Estimated by a model fitted to DFT

Formula	Method	Remark	W_sep [J/m²]
film of cubic YSb(100) on wurtzite-stannite Cu2MgSiS4(010)	estimated r²SCAN+rVV10	this method failed a lab check: work of separation	0.5
film of cubic Laves phase ScNi2(100) on cubic Li2AgSb(100)	estimated r²SCAN+rVV10	this method failed a lab check: work of separation	2
film of trigonal Ta2C(0001) on cubic LaNi2(100)	estimated r²SCAN+rVV10	-	3.8
film of hexagonal Zn(0001) on chalcopyrite AgAlTe2(110)	estimated r²SCAN+rVV10	this method failed a lab check: work of separation	0.6
film of orthorhombic PtSi(101) on face-centered cubic Pt(100)	estimated r²SCAN+rVV10	-	3.9
film of cubic AgCl(110) on rhombohedral MoS2(0001)	estimated r²SCAN+rVV10	-	0.4
Na(110) on CoSi(001) (FeSi structure)	estimated r²SCAN+rVV10	this method has passed no lab check, and failed one on pairs that react	1.4
film of orthorhombic NbB(010) on trirutile-type MgTa2O6(100)	estimated r²SCAN+rVV10	this method failed a lab check: work of separation	2.1
Fm-3m CdO(100) on F-43m AgI(110)	estimated r²SCAN+rVV10	-	0.5
P4/mmm MnIr(112) on F-43m GaN(110)	estimated r²SCAN+rVV10	this method failed a lab check: work of separation	2.5
film of tetragonal BiOCl(001) on rhombohedral La4Ti3O12(10-14)	estimated r²SCAN+rVV10	-	0.4
film of orthorhombic CrB(010) on anti-K2NiF4-type Ca4Bi2O(001)	estimated r²SCAN+rVV10	this method failed a lab check: work of separation	1.6